# Estimates from a network trained on simulations for possibly hypothetical materials

We ran ML-r2SCAN+rVV10 on K4SrCa3Br12 [Im-3m, #229] and found that its hole density-of-states effective mass is 6 m0.
We ran ML-r2SCAN+U on PdMg4O8 [R-3m, #166] and found that its hole density-of-states effective mass is 7 m0.